According to ML-r2SCAN, Nd5CSe4 (C2/m) has a bare plasma frequency ω_pl of 3.63 eV.

According to ML-r2SCAN+rVV10, a Ni(001) coating on Mg2SiO4(100) (remark: this method failed a lab check) has a work of separation of 1.25 J m-2.

At the ML-r2SCAN level, Ba4 Cu3 O9 Pb1 (Pm-3n) shows an average electron effective mass of 0.70 mₑ.

According to ML-HSE06+SOC, the interface of Al0.375Ga0.625As with Al0.4375Ga0.5625As grown on GaAs(001) (remark: this method failed a lab check) has an electron barrier from Al0.375Ga0.625As into Al0.4375Ga0.5625As of 0.06 eV.

At the ML-r2SCAN level, As1 Cr1 Pd5 (P4/mmm) shows an estimated energy gap of 0.00 eV.

At the ML-HSE06+SOC level, the interface of In0.5625Ga0.4375As with Hg0.6875Mg0.3125S grown on InP(110) (remark: this method failed a lab check) shows an electron barrier from In0.5625Ga0.4375As into Hg0.6875Mg0.3125S of -0.28 eV.

At the ML-HSE06 level, LiInS2 (lithium indium disulfide) (Fd-3m) shows an optical permittivity ε_opt of 5.84.

According to ML-r2SCAN+rVV10, Al1 Cu1 Hg2 Te4 (I-42m) (temperature: 300) has a κ_L (avg., isotopically pure, 300 K, r2SCAN-BTE) of 1.20 W m⁻¹ K⁻¹.

According to ML-r2SCAN, VNiPdIn (I-4m2) has a B_0 of 154 GPa.

At the ML model of a dielectric-dependent hybrid+SOC level, the interface of LaGa0.75Sc0.25O3 with KTa0.75Nb0.25O3 grown on Ca0.5Pb0.5HfO3(001) (remark: this method failed a lab check) shows an electron barrier from LaGa0.75Sc0.25O3 into KTa0.75Nb0.25O3 of -2.87 eV.

At the ML-r2SCAN with HSE06 band edges level, the N_O defect in K6 O7 Si2 (P21/c) (remark: further charges may be stable) shows a transition level ε(−1/0) measured from the VBM of 2.78 eV.

At the ML-r2SCAN with HSE06 band edges level, the Ho_Ca defect in Ca2 O8 Ti3 (C2/m) (in the growth that favours it most) (remark: further charges may be stable) shows a ΔH_f (E_F = E_VBM + E_g/2) of -1.63 eV.

According to ML-r2SCAN+U, O4 U1 W1 (I41/amd) has an estimated energy gap of 0.84 eV.

According to ML-r2SCAN with HSE06 band edges, Pt2Ga3 on AlGaN2(0001) (remark: this method failed a lab check) has a Schottky barrier Φ_n of 1.81 eV.

According to ML-r2SCAN+rVV10, monolayer α-In2Se3 (octahedral In down) on NiTe2 has a work per unit area to rigidly separate the interface of 0.32 J m-2.

According to ML-r2SCAN+U, La1 O6 Sr2 W1 (P21/c) has an average electron effective mass of 1.21 mₑ.

According to an ML model of a dielectric-dependent hybrid+SOC, the interface of SrHf0.75Ti0.25O3 with La0.5Bi0.5InO3 grown on BaZrO3(001) (remark: this method failed a lab check) has a hole barrier from SrHf0.75Ti0.25O3 into La0.5Bi0.5InO3 of -0.69 eV.

According to ML-r2SCAN+U, Sc3Ga3Cr2O12 (Ia-3d) has a B_0 of 188 GPa.

At the ML-r2SCAN level, LaPt5 deposited on CdS(10-10) shows an areal energy density of the interface of 0.30 J m-2.

At the ML-r2SCAN+rVV10 with HSE06 band edges level, ML MoS2/graphite (remark: this method failed a lab check) shows a Schottky barrier Φ_n of 0.37 eV.

According to ML-HSE06, I8 Na2 Tl3 (R-3m) has an estimated energy gap of 0.00 eV.

At the ML-r2SCAN+rVV10 level, Br9 C2 I4 Sc5 Sr2 (P1) shows an effective hole mass of 8.1 mₑ.

At the ML-r2SCAN level, In1 Rh2 W1 (P4/mmm) shows an estimated energy gap of 0.00 eV.

According to ML-r2SCAN with HSE06 band edges, the Se_Ga defect in HgGa2Se4 (mercury selenogallate) (I-4) (remark: further charges may be stable) has a transition level ε(0/+1) measured from the VBM of 0.93 eV.